A fitted model's guesses for materials that may not exist (not simulated directly):

interface between Tl(0001) and Sc2Si2O7(111)
functional: ML-r²SCAN+rVV10 with HSE06 band edges
n-SBH: 1.82 eV

(001)-oriented monoclinic Pd7Ni5 surface [C2/m, no. 12]
functional: ML-RPBE
adsorption energy of atomic oxygen at the GGA-RPBE level: 0.93 eV

cubic In3BAs4 [P-43m, no. 215], In diffusion via vacancies, ion charge: 3, path: the easiest
functional: ML-HSE06 on a learned potential's paths
activation energy for migration: 1.55 eV

AlAs/GaAsP (P content 43.75%) heterojunction, strained to GaAs (110)
functional: ML-HSE06+SOC
remark: this method failed a lab check
CBO (GaAs0.5625P0.4375 relative to AlAs): 0.07 eV

monoclinic InBiO2 [P21/m, no. 11]
functional: ML-r²SCAN+rVV10
predicted E_gap: 0.00 eV

tetragonal Ti2Mn3Nb8Si3Ir2 [P4/mcc, no. 124]
functional: ML-DFT-r2SCAN
ρ(300 K): 111 μΩ cm

(10-11)-oriented rhombohedral Bi2Nd2Se3S3 surface [R-3, no. 148]
functional: ML-r²SCAN+rVV10
E_surf: 0.57 J m-2

1L-arsenene in contact with Ti(0001)
functional: ML-r²SCAN+rVV10
work of separation without relaxation: 4.20 J m-2